Estimates, from a fitted model

Table. ML-estimated relative permittivity.
Sc0.9V0.1N0.87S0.11 is 25.5
In2SiTe4SO16 is 15.8
Ia-3 Al1.6Sc0.4O3 is 11.5
orthorhombic perovskite ErAlO3 is 15.6
Ca3MoO6 is 18.4
SrMo0.1Cd0.9B2O5 is 8.9
BN5O14 is 4.21
Y4Ta2TiO13 is 25.4
LaBi2BrO4 is 25.7
CeV2H2CS6 is 13.5
Pb0.52Sn0.48Se is 197
SmGaO3 is 19.6
Ba2Zn2Sb2O is 20.6
PdSiMoO6 is 9.6
CaTa2Pb3O9 is 112
NbAlWO7 is 11.1